# ML estimates for known or invented materials

Task: estimate the ML-r2SCAN with HSE06 band edges result for the Br$_{\mathrm{S}}$ defect in PRuS (space group P2$_1$/c) (in the growth that favours it most) (remark: further charges may be stable).
Answer: ΔH$_f$ (E$_F$ = E$_{VBM}$ + E$_g$/2) 2.3 eV

Task: estimate the ML-r²SCAN result for MgZnSeS (space group R3m).
Answer: static dielectric constant ε$_0$ 8